Within ML-RPBE, the (010) surface of Zn9Ag2Pd3Au (P-1) is found to have a RPBE-calculated hydrogen adsorption energy ΔE_H* of 0.15 eV.